Machine-learning estimates, not calculations

formula & theory & remark & work of separation [J/m²] \\
\hline
Hf$_{3}$Si$_{2}$ (110)/Fe$_{3}$Al$_{2}$Si$_{4}$ (001) interface & estimated r²SCAN+rVV10 & - & 4.3 \\
Pd (110)/ScAl$_{3}$ (100) interface & estimated r²SCAN+rVV10 & - & 4.5 \\
Ti$_{6}$Ge$_{5}$ (010)/Gd$_{2}$BiO$_{2}$ (001) interface & estimated r²SCAN+rVV10 & - & 2.3 \\
ZnSnP$_{2}$ (110)/TlCl (110) interface & estimated r²SCAN+rVV10 & - & 0.6 \\
HfH$_{2}$ (101)/Nb$_{5}$Ge$_{3}$ (211) interface & estimated r²SCAN+rVV10 & - & 2.5 \\
Ti$_{2}$O$_{3}$ (0001)/Ni (111) interface & estimated r²SCAN+rVV10 & - & 2.7 \\
NbAu$_{2}$ (11-20)/RuS$_{2}$ (100) interface & estimated r²SCAN+rVV10 & this method failed a lab check: work of separation & 2.2 \\
YPt$_{2}$ (100)/Ir (110) interface & estimated r²SCAN+rVV10 & - & 4.5 \\
Ni$_{2}$Si (001)/ZrTe$_{3}$ (001) interface & estimated r²SCAN+rVV10 & - & 1.3 \\
Na (110) coating on VSi-terminated V$_{3}$Si (001) & estimated r²SCAN+rVV10 & this method has passed no lab check, and failed one on pairs that react & 1.3 \\
Ba$_{2}$NF (01-12)/BaNb$_{2}$O$_{6}$ (010) interface & estimated r²SCAN+rVV10 & - & 0.5 \\
MgAu (110)/Er (0001) interface & estimated r²SCAN+rVV10 & - & 2.4 \\
AgMg (110) coating on V$_{2}$O$_{5}$ (001) & estimated r²SCAN+rVV10 & this method failed a lab check: a work of adhesion's change between two substrates & 2 \\
Hf$_{5}$Al$_{3}$N (0001)/hexagonal CdS (10-10) interface & estimated r²SCAN+rVV10 & this method failed a lab check: work of separation & 2.3 \\
I4/mmm In(001) on F-43m YPtSb(100) & estimated r²SCAN+rVV10 & this method failed a lab check: work of separation & 1.6 \\
R-3m Sr3V2O8(01-12) on R-3c LaAlO3(11-20) & estimated r²SCAN+rVV10 & - & 1.2 \\
Ca$_{2}$SnO$_{4}$ (101)/Si (110) interface & estimated r²SCAN+rVV10 & - & 1.6 \\
W$_{2}$B (001)/Au$_{2}$O$_{3}$ (010) interface & estimated r²SCAN+rVV10 & this method failed a lab check: work of separation & 6.5 \\
In (110)/NiSi (001) interface & estimated r²SCAN+rVV10 & - & 1.9 \\
YNi$_{2}$ (111)/Ta$_{2}$Si (112) interface & estimated r²SCAN+rVV10 & - & 4.4 \\
germanium selenide (100)/potassium hexachloroplatinate (111) interface & estimated r²SCAN+rVV10 & - & 0.3 \\
Zr$_{5}$Al$_{3}$C (10-10)/TiAl (001) interface & estimated r²SCAN+rVV10 & - & 4 \\
R-3c NaNO3(10-11) on Pna21 MgSiN2(010) & estimated r²SCAN+rVV10 & - & 0.7 \\
YPd$_{3}$ (100)/Co$_{3}$O$_{4}$ (100) interface & estimated r²SCAN+rVV10 & this method failed a lab check: work of separation & 4.4 \\
Bi$_{2}$TeO$_{6}$ (010)/Gd$_{3}$NbO$_{7}$ (010) interface & estimated r²SCAN+rVV10 & - & 1.9 \\
CdF$_{2}$ (111)/cubic ZnS (110) interface & estimated r²SCAN+rVV10 & - & 0.5 \\
CaAg (010)/Mg$_{3}$Sb$_{2}$ (10-11) interface & estimated r²SCAN+rVV10 & this method failed a lab check: work of separation & 1.1 \\
ScPt$_{3}$ (110)/Rh (100) interface & estimated r²SCAN+rVV10 & - & 4.7 \\
Cu$_{2}$HgGeS$_{4}$ (110)/HfSe$_{3}$ (10-1) interface & estimated r²SCAN+rVV10 & - & 0.4 \\
V$_{3}$Sb (110)/PrHg (110) interface & estimated r²SCAN+rVV10 & - & 2.9 \\
Pm-3n W(111) on Fm-3m HfO2(111) & estimated r²SCAN+rVV10 & this method failed a lab check: work of separation & 2.5 \\
Cmc21 Bi2SiO5(110) on Pnma LaRhO3(100) & estimated r²SCAN+rVV10 & - & 1.5 \\